Read every value below as a machine-learned estimate of what the stated method would give, not as a calculation or measurement. Some random noise has been added.

The entry for the first-neighbour pair formed by the Bi-on-Ge substitution and the Fe_i defect in rutile GeO2 (remark: all defects neutral) records the surrogate HSE06 defect-defect binding energy as 0.17 eV.
The surrogate HSE06 functional places the binding energy (drop in energy from two distant neutral defects to one neutral pair) for a defect pair in β-Ga2O3 with the Br-on-O substitution next to the Mo_Ga substitutional defect at -0.5 eV.
With exchange and correlation described by surrogate HSE06, the defect binding energy (pair and separate parts all uncharged, positive means bound) for Ta substituting for W and a single Re atom replacing W side by side in bulk 2H-WS2 is 0.3 eV.
In this work, the binding energy (cost of moving the two defects far apart, all species neutral) for Sb on the As sublattice in the first coordination shell of Sb on the Al sublattice in AlAs at the surrogate HSE06 level is 0.80 eV.
For the neutral binding energy (referenced to the two isolated neutral defects, positive if pairing is favoured) for cubic BN containing the Si_N substitutional defect and interstitial Ag as nearest neighbours, the surrogate HSE06 value is about 5.8 eV.
Here the association energy (energy released on pairing, with all species neutral) for the 1NN complex of the Cu-on-Mg substitution with F substituting for O in rock-salt MgO is given by surrogate HSE06 as 5.5 eV.
Our surrogate HSE06 estimate of the binding energy (neutral pair relative to its separate neutral parts, positive if bound) for a defect pair in InP (F-43m) with the Li_i defect next to an extra H atom between lattice sites is about 1.03 eV.
The short answer is that the surrogate HSE06 pair stabilization energy (energy saved by combining two neutral defects into a neutral complex) for bulk hexagonal BN with the Ta-on-B substitution sitting right next to the Ge_B substitutional defect is 1.3 eV.
System: Sb substituting for O in the first coordination shell of an interstitial Hf atom in Si2N2O (Cmc21) (remark: all defects neutral); functional: surrogate HSE06; binding energy: 4.8 eV.
Our surrogate HSE06 estimate of the defect-defect binding energy for the Y monovacancy and one Cu atom in place of a host Y atom in adjacent positions in the Y2O3 (Ia-3) lattice (remark: all defects neutral) is about 0.54 eV.
Going by surrogate HSE06, the pair binding energy (neutral charge states, negative if unbound) for monolayer MoTe2 with a single Mo adatom sitting right next to the Se_Mo substitutional defect should be about 2.04 eV.
The entry for a defect pair in fluorite CeO2 with Ni on the Ce sublattice next to the vanadium interstitial records the surrogate HSE06 pair dissociation energy (energy needed to split the neutral pair into isolated neutral defects) as 3.97 eV.
According to surrogate HSE06, the pairwise binding energy for substitutional Zn on the Si site in the first coordination shell of the Ta_Si substitutional defect in HfSiO4 (I41/amd) (remark: all defects neutral) equals 5.42 eV.
